Estimates for ideal, clean interfaces

ML-r²SCAN+rVV10 gives the cubic Ni(100)/tetragonal TiAl3(112) interface a work of separation of 4.4 J/m². ML-r²SCAN+rVV10 predicts that K(110)/orthorhombic perovskite-type LaGaO3(120) (remark: this method failed a lab check: a work of adhesion's change between two substrates) has a work of separation of 0.8 J/m². ML-r²SCAN+rVV10 predicts that P6/mmm ZrB2(10-11) on P-3m1 HfS2(0001) (remark: this method failed a lab check: work of separation) has a work of separation of 0.8 J/m². ML-r²SCAN+rVV10 gives the cubic CdS(100)/cubic BaO(100) interface a work of separation of 0.8 J/m². ML-r²SCAN+rVV10 predicts that I4/mmm Mn3Ga(001) on I41/a SrWO4(001) (remark: this method failed a lab check: work of separation) has a work of separation of 1.2 J/m². ML-r²SCAN+rVV10 gives Fm-3m VN(100) on Fm-3m RbBr(100) (remark: this method failed a lab check: work of separation) a work of separation of 0.4 J/m². ML-r²SCAN+rVV10 gives Pnma CuSbS2(001) on Fm-3m SrO(100) a work of separation of 0.7 J/m². ML-r²SCAN+rVV10 predicts that Zr(0001) on SrHfO3(001) (orthorhombic perovskite structure) (remark: this method failed a lab check: a work of adhesion's change between two substrates) has a work of separation of 2.1 J/m². ML-r²SCAN+rVV10 gives La(111)/orthorhombic perovskite-type NaTaO3(001) (remark: this method failed a lab check: a work of adhesion's change between two substrates) a work of separation of 1.5 J/m². ML-r²SCAN+rVV10 gives P-6m2 MoP(10-11) on Cmc21 Mg2PN3(100) (remark: this method failed a lab check: work of separation) a work of separation of 1.2 J/m². ML-r²SCAN+rVV10 gives the tetragonal CuInSe2(101)/tetragonal Ag2ZnSnS4(103) interface a work of separation of 0.6 J/m². ML-r²SCAN+rVV10 gives the tetragonal ZrSiS(001)/monoclinic Lu2WO6(001) interface (remark: this method failed a lab check: work of separation) a work of separation of 0.8 J/m². ML-r²SCAN+rVV10 predicts that Sb(0001)/C40-type NbSi2(0001) (remark: this method has passed no lab check, and failed one on pairs that react) has a work of separation of 1.2 J/m². ML-r²SCAN+rVV10 predicts that the cubic BaMoO3(111)/cubic K2Te(111) interface (remark: this method failed a lab check: work of separation) has a work of separation of 0.8 J/m². ML-r²SCAN+rVV10 predicts that I4/m Ti5Te4(110) on R-3m Ba3P2O8(0001) (remark: this method failed a lab check: work of separation) has a work of separation of 0.3 J/m². ML-r²SCAN+rVV10 predicts that the hexagonal Zr(0001)/cubic HoTl(100) interface has a work of separation of 2.9 J/m². ML-r²SCAN+rVV10 predicts that the cubic Nb3Sn(110)/orthorhombic CaTiO3(100) interface (remark: this method failed a lab check: work of separation) has a work of separation of 2.6 J/m². ML-r²SCAN+rVV10 gives Mg(0001) on SiC(110) (zinc blende structure) (remark: this method failed its lab check) a work of separation of 2.2 J/m². ML-r²SCAN+rVV10 predicts that the tetragonal Zr3Te(100)/W(100) [Im-3m] interface has a work of separation of 4.5 J/m². ML-r²SCAN+rVV10 gives the cubic CaF2(110)/tetragonal Ba4Sb2O(001) interface a work of separation of 0.4 J/m². ML-r²SCAN+rVV10 gives the cubic Si(100)/tetragonal Cu2HgGeS4(001) interface a work of separation of 1.2 J/m². ML-r²SCAN+rVV10 gives the hexagonal MoC(10-10)/orthorhombic As2O5(100) interface (remark: this method failed a lab check: work of separation) a work of separation of 1.9 J/m². ML-r²SCAN+rVV10 predicts that Im-3m Mo(110) on I4/mmm Y2BiO2(103) has a work of separation of 2.2 J/m². ML-r²SCAN+rVV10 predicts that the cubic LaMg(110)/tetragonal BaTiO3(110) interface (remark: this method failed a lab check: work of separation) has a work of separation of 2.5 J/m². ML-r²SCAN+rVV10 predicts that Fd-3m MgCu2(110) on P42/mnm MgTa2O6(101) (remark: this method failed a lab check: work of separation) has a work of separation of 1 J/m². ML-r²SCAN+rVV10 gives the tetragonal HfO2(100)/cubic Lu2O3(110) interface a work of separation of 3.3 J/m². ML-r²SCAN+rVV10 gives I4/mmm Pa(101) on R-3m LaCuO2(01-12) (remark: this method failed a lab check: work of separation) a work of separation of 3.1 J/m². ML-r²SCAN+rVV10 gives the hexagonal BaAl2O4(0001)/trigonal CaI2(0001) interface a work of separation of 0.2 J/m². ML-r²SCAN+rVV10 predicts that the cubic RuAl(111)/monoclinic NdCuS2(001) interface (remark: this method failed a lab check: work of separation) has a work of separation of 2.5 J/m². ML-r²SCAN+rVV10 predicts that the orthorhombic Ni2Si(001)/tetragonal NbIr(101) interface has a work of separation of 4.4 J/m². ML-r²SCAN+rVV10 predicts that the cubic MgSc2S4(100)/cubic BN(110) interface has a work of separation of 0.8 J/m². ML-r²SCAN+rVV10 predicts that the hexagonal Ru7B3(0001)/hexagonal Tc(0001) interface has a work of separation of 5.4 J/m².